Estimated by a model fitted to DFT

Task: estimate the ML-estimated r2SCAN+rVV10 result for rhombohedral Ga2O3(01-12) on top of NiSi3P4(100).
Answer: interface separation energy 1.1 J/m²

Q: What does ML-estimated r2SCAN+rVV10 give for ScPt3(110) on top of YAg(110)?
A: The interface separation energy is 4.2 J/m².

Task: estimate the ML-estimated r2SCAN+rVV10 result for Nb(110) on top of ThOS(001) (remark: this method failed a lab check: work of separation).
Answer: interface separation energy 2.4 J/m²

Task: estimate the ML-estimated r2SCAN+rVV10 result for Be(0001) on top of Ba3Nb2O8(01-12) (remark: this method failed a lab check: work of separation).
Answer: interface separation energy 0.7 J/m²

Task: estimate the ML-estimated r2SCAN+rVV10 result for Pt(100) on top of Nb2Se9(010) (remark: this method failed a lab check: work of separation).
Answer: interface separation energy 2.3 J/m²

Task: estimate the ML-estimated r2SCAN+rVV10 result for Ti3O(10-10) on top of Mn2Au(001).
Answer: interface separation energy 3.2 J/m²

Q: What does ML-estimated r2SCAN+rVV10 give for Cu(111) on top of Sn(101)?
A: The interface separation energy is 2.1 J/m².

Task: estimate the ML-estimated r2SCAN+rVV10 result for 1T'-MoTe2(001) on top of SnS(100) (remark: this method failed a lab check: work of separation).
Answer: interface separation energy 0.4 J/m²

Q: What does ML-estimated r2SCAN+rVV10 give for WSi2(110) on top of V2GaC(0001)?
A: The interface separation energy is 5.3 J/m².

Q: What does ML-estimated r2SCAN+rVV10 give for Fm-3m Rh(111) on Fm-3m InTe(110)?
A: The interface separation energy is 2.2 J/m².

Task: estimate the ML-estimated r2SCAN+rVV10 result for AlTi4N3(0001) on top of MnTiO3(0001) (remark: this method failed a lab check: work of separation).
Answer: interface separation energy 3.4 J/m²

Q: What does ML-estimated r2SCAN+rVV10 give for MgSiAs2(101) on top of SrMoO4(001)?
A: The interface separation energy is 0.6 J/m².

Q: What does ML-estimated r2SCAN+rVV10 give for TaSb2(10-1) on top of LaGa2(0001)?
A: The interface separation energy is 2.2 J/m².

Q: What does ML-estimated r2SCAN+rVV10 give for Pnna BiNbO4(010) on Pca21 ZrO2(210)?
A: The interface separation energy is 1.3 J/m².

Q: What does ML-estimated r2SCAN+rVV10 give for Al3Sc(111) on IrSi(011) (MnP structure) (remark: this method has passed no lab check, and failed one on pairs that react)?
A: The work of interfacial separation per unit area is 3.1 J/m².

Task: estimate the ML-estimated r2SCAN+rVV10 result for NdBO3(011) on top of Zr2N2S(0001).
Answer: interface separation energy 1 J/m²